Surrogate-model predictions for real and hypothetical materials:

Compound  Space group  Functional  Remark  Highest zone-center phonon [cm-1]
rhombohedral Y₆TeS₁₂  R3̄, #148  ML-r2SCAN  without LO-TO splitting  352
Pt3NiSnS2  R-3m  ML-r2SCAN  without LO-TO splitting  386
cubic Nb₃KSe₈  Ia3̄, #206  ML-HSE06  without LO-TO splitting  301
NaAlSi3O8  P21  ML-r2SCAN  without LO-TO splitting  1194
monoclinic MoVZn₂RbO₈  P2₁/c, #14  ML-r²SCAN+U  without LO-TO splitting  1003
monoclinic Ti₂O₅Pd  P2₁/c, #14  ML-r²SCAN+U  without LO-TO splitting  788
Ca5Sn3S11  P-1  ML-r²SCAN+rVV10  without LO-TO splitting  395
NiSeO3  C2/m  ML-r2SCAN  without LO-TO splitting  833
monoclinic Al₇KSi₂F₃₀  C2/c, #15  ML-r2SCAN  without LO-TO splitting  884
monoclinic YbBa₂Se₃  C2/m, #12  ML-r²SCAN+rVV10  without LO-TO splitting  153
triclinic Gd₄BaC₂O₁₁  P1, #1  ML-r²SCANh  without LO-TO splitting  1501
BaLaPt2Sb2  P-3m1  ML-r2SCAN  without LO-TO splitting  176
Ca3Al3NbTi2O14  P321  ML-r2SCAN  without LO-TO splitting  882
CaCu(TeO3)2  C2/c  ML-r2SCAN  without LO-TO splitting  791
tetragonal Al₃NpY₃Na₃S₁₁  P4/n, #85  ML-r2SCAN  without LO-TO splitting  489
rhombohedral TlFe₃As₂O₁₄H₆  R3̄m, #166  ML-r²SCAN+U  without LO-TO splitting  3663
tetragonal NbSb₂ (niobium diantimonide)  I4/mcm, #140  ML-r2SCAN  without LO-TO splitting  226
orthorhombic Y₄AsS₂  Pnma, #62  ML-r²SCAN+rVV10  without LO-TO splitting  303
monoclinic Cr₂SeSnTeS₃  Cm, #8  ML-r2SCAN  without LO-TO splitting  344
rhombohedral Ba₇GeB₆O₁₈  R3̄, #148  ML-r2SCAN  without LO-TO splitting  1323
Dy2Si2O7  Pnma  ML-r2SCAN  without LO-TO splitting  1084
cubic KPO₃ (potassium metaphosphate)  Pm3̄m, #221  ML-r2SCAN  without LO-TO splitting  813
CsCuF3  P4/mbm  ML-r2SCAN  without LO-TO splitting  458
orthorhombic ZnVZr  Pnma, #62  ML-r2SCAN  without LO-TO splitting  264
tetragonal VZr₂YO₈  I4̄2m, #121  ML-r2SCAN  without LO-TO splitting  835
orthorhombic MgB₄ (magnesium tetraboride)  Pnma, #62  ML-r2SCAN  without LO-TO splitting  1124
rhombohedral PaNaO₃  R3c, #161  ML-r2SCAN  without LO-TO splitting  734
RbEuAsS3  P21/c  ML-r²SCAN+rVV10  without LO-TO splitting  381
monoclinic ZnH₂Se₂O₈  P2₁/c, #14  ML-r2SCAN  without LO-TO splitting  3270
K3In(IO3)6  P-1  ML-r²SCANh  without LO-TO splitting  846
monoclinic Cu₃CsS₂  C2/m, #12  ML-r2SCAN  without LO-TO splitting  313
orthorhombic Zr₃Mg₅Hf₂Ba₁₀O₂₅  Cmc2₁, #36  ML-r²SCAN+rVV10  without LO-TO splitting  759